Estimated by a model fitted to DFT

ML-r²SCAN+rVV10 gives the Co2FeGa(100) [Fm-3m]/W(100) [Pm-3n] interface a W_sep of 5.14 J/m².
ML-r²SCAN+rVV10 predicts that the Nb5Se4(110) [I4/m]/La(111) [Fm-3m] interface has a W_sep of 1.91 J/m².
ML-r²SCAN+rVV10 gives F-43m GaAs(110) on I-42d CdSnP2(110) a W_sep of 1.67 J/m².
ML-r²SCAN+rVV10 gives the HfMo2(110) [Fd-3m]/ZrSe3(001) [P2_1/m] interface (remark: this method failed a lab check: work of separation) a W_sep of 3.28 J/m².
ML-r²SCAN+rVV10 gives scheelite-structured CaWO4(001) covered by Ni(111) (remark: this method failed a lab check: a work of adhesion's change between two substrates) a W_sep of 0.92 J/m².
ML-r²SCAN+rVV10 gives the Re(0001) [P6_3/mmc]/ScGe(001) [Cmcm] interface a W_sep of 3.23 J/m².
ML-r²SCAN+rVV10 gives the HfH2(101) [I4/mmm]/W5Si3(101) [I4/mcm] interface a W_sep of 3.4 J/m².
ML-r²SCAN+rVV10 gives the MoO3(100) [Pnma]/ZnSiAs2(110) [I-42d] interface a W_sep of 0.68 J/m².